monoclinic MgZnSiO4 (C2/m) was studied in ML-r2SCAN, where its electronic part of the relative permittivity (εel) equals 3.01. Within ML-HSE06, rhombohedral Na3In3RhO8 (R-3m) is found to have an electronic part of the relative permittivity (εel) of 3.79.